# ML estimates for possibly hypothetical materials (not first-principles results)

With ML-DFT-r2SCAN, we obtain for HgMgCl3 (P21/m) a splitting of the top two valence bands of 0.234 eV.

With ML-r²SCAN+rVV10, we obtain for CaBi$_2$O(AsO$_3$)$_2$ (No. 1) a splitting of the top two valence bands of 0.510 eV.

Calculations on CsBe$_5$NbH$_{12}$ (No. 143) with ML-DFT-r2SCAN yield a splitting of the top two valence bands of 0.847 eV.

Calculations on Sn$_2$H$_3$TiPO$_3$Cl$_2$ (No. 2) with ML-r²SCAN+rVV10 yield a splitting of the top two valence bands of 0.276 eV.

Calculations on Ba$_2$MgSnO$_5$ (No. 36) with ML-DFT-r2SCAN yield a splitting of the top two valence bands of 0.005 eV.

With ML-DFT-r2SCAN, we obtain for KGd(SeO$_4$)$_2$ (No. 148) a splitting of the top two valence bands of 0.002 eV.

With ML-r²SCAN+rVV10, we obtain for C$_8$H$_8$N$_2$O$_4$S$_2$ (No. 14) a splitting of the top two valence bands of 0.000 eV.

With ML-r²SCAN+rVV10, we obtain for K$_8$Hg$_3$CdTe$_4$ (No. 221) a splitting of the top two valence bands of 0.025 eV.

With ML-DFT-r2SCAN, we obtain for FrBaAgGeSe4 (I-4) a splitting of the top two valence bands of 0.791 eV.

With ML-r²SCAN+rVV10, we obtain for C$_{15}$H$_{17}$FAu$_2$O$_2$ (No. 123) a splitting of the top two valence bands of 0.025 eV.

With ML-r²SCAN+rVV10, we obtain for AsS$_2$ (No. 4) a splitting of the top two valence bands of 0.009 eV.

Calculations on KSrYCl$_6$ (No. 163) with ML-r²SCAN+rVV10 yield a splitting of the top two valence bands of 0.000 eV.

Calculations on Al$_4$Ge$_9$SiO$_{26}$ (No. 111) with ML-r²SCAN+rVV10 yield a splitting of the top two valence bands of 0.136 eV.

Calculations on C$_{20}$H$_{22}$Ag$_2$F$_{12}$O$_4$S$_4$ (No. 2) with ML-r²SCAN+rVV10 yield a splitting of the top two valence bands of 0.133 eV.

With ML-DFT-r2SCAN, we obtain for MgBe$_2$Se$_3$ (No. 9) a splitting of the top two valence bands of 0.006 eV.

Calculations on Sr$_3$NCl$_3$ (No. 11) with ML-DFT-r2SCAN yield a splitting of the top two valence bands of 0.000 eV.

Calculations on CsZnPS$_3$ (No. 14) with ML-r²SCAN+rVV10 yield a splitting of the top two valence bands of 0.001 eV.

With ML-DFT-r2SCAN, we obtain for K$_3$HgZn$_2$F$_9$ (No. 146) a splitting of the top two valence bands of 0.009 eV.

With ML-r²SCAN+rVV10, we obtain for C$_7$H$_7$ClO$_2$Se (No. 14) a splitting of the top two valence bands of 0.001 eV.

With ML-DFT-r2SCAN, we obtain for Zn$_3$Ga$_2$PbSO$_{10}$ (No. 148) a splitting of the top two valence bands of 0.033 eV.

With ML-DFT-r2SCAN, we obtain for CuAlO(OH)$_2$ (No. 4) a splitting of the top two valence bands of 0.072 eV.

With ML-r²SCAN+rVV10, we obtain for Sr2ZnBiSb (Cmc21) a splitting of the top two valence bands of 0.049 eV.

Calculations on Ca$_2$Ga$_2$Ge$_2$O$_9$ (No. 60) with ML-DFT-r2SCAN yield a splitting of the top two valence bands of 0.000 eV.

Calculations on C$_{15}$H$_{14}$O$_5$ (No. 4) with ML-r²SCAN+rVV10 yield a splitting of the top two valence bands of 0.001 eV.